Surrogate-model predictions

According to surrogate HSE06, N on O's site next to a vacancy of O in ferroelectric orthorhombic HfO2 has a defect-pair binding energy for N_O(-1) + v_O(-2) → N_O–v_O(-3) of -0.12 eV.
According to estimated HSE06, vacancy-mediated In_C (V_C partner) in the +1 charge state in SiC (4H) has an activation energy for migration of 6.53 eV.
At the surrogate HSE06 level, B on Al's site next to Li on Al's site in sapphire (Al2O3) (remark: shallow levels aren't counted) shows a ε(+2/+1) referenced to the valence band edge of 0.46 eV.